| formula | theory | remark | energy of formation from the elements [eV/atom] |
|---|---|---|---|
| a-Zn0.59Ge0.35W0.06O1.47 | ML-r2SCAN+rVV10 | a learned potential made the glass | -1.72 |
| a-Te0.46Ge0.33Se0.21 | ML-r2SCAN+rVV10 | a learned potential made the glass | -0.02 |
| a-Si0.67Sn0.26B0.07O1.96 | ML-r2SCAN+rVV10 | a learned potential made the glass | -2.56 |
| non-crystalline Si$_{0.9}$Ta$_{0.1}$O$_{x}$ | ML-r2SCAN+rVV10 | a learned potential made the glass | -2.98 |
| a-Al0.83Hf0.17O1.58 | ML-r2SCAN+rVV10 | a learned potential made the glass | -3.32 |
| a-Zn0.84In0.09Si0.04Ga0.03O1.1 | ML-r2SCAN+rVV10 | a learned potential made the glass | -1.66 |
| a-W0.64O0.19B0.17 | ML-r²SCAN | a learned potential made the glass | -0.15 |
| Nb0.56Ca0.23Sb0.21 metallic glass | ML-r2SCAN+rVV10 | a learned potential made the glass | -0.09 |
| amorphous B82P18 oxynitride with 75% N | ML-r2SCAN+rVV10 | a learned potential made the glass | -1.29 |
| amorphous Cu40Co33K27 | ML-r²SCAN | a learned potential made the glass | 0.22 |
| amorphous silicon calcium oxynitride (Ca/(Si+Ca) = 0.4, N/(N+O) = 0.48) | ML-r2SCAN+rVV10 | a learned potential made the glass | -2.25 |
| amorphous Co44Al40Si16 oxide | ML-r2SCAN+rVV10 | a learned potential made the glass | -2.60 |
| amorphous Si81La19 oxynitride with 55% N | ML-r2SCAN+rVV10 | a learned potential made the glass | -2.04 |
| Hf0.45Ti0.29As0.26 metallic glass | ML-r²SCAN | a learned potential made the glass | -0.59 |
| a-In0.73Mg0.22Al0.05O1.39 | ML-r2SCAN+rVV10 | a learned potential made the glass | -2.05 |
| amorphous W94Ti6 oxide | ML-r2SCAN+rVV10 | a learned potential made the glass | -2.25 |
| amorphous Zr51Zn32Hf17 oxide | ML-r2SCAN+rVV10 | a learned potential made the glass | -3.18 |
| a-Se0.63Te0.27Ga0.1 | ML-r2SCAN+rVV10 | a learned potential made the glass | -0.07 |
| a-Ge0.32S0.28As0.24Sn0.16 | ML-r2SCAN+rVV10 | a learned potential made the glass | -0.09 |
| a-Si0.51Al0.29K0.2O1.55 | ML-r2SCAN+rVV10 | a learned potential made the glass | -2.98 |
| amorphous hafnium silicon oxynitride (Si/(Hf+Si) = 0.26, N/(N+O) = 0.46) | ML-r2SCAN+rVV10 | a learned potential made the glass | -2.57 |
| Fe0.57Ni0.3Zr0.13 metallic glass | ML-r²SCAN | a learned potential made the glass | -0.01 |
| a-Te0.55Zr0.45O2 | ML-r2SCAN+rVV10 | a learned potential made the glass | -2.22 |
| amorphous carbon-hydrogen (94 at.% C and 6 at.% H, 2.559 g/cm3) | ML-r2SCAN+rVV10 | a learned potential made the glass | 0.57 |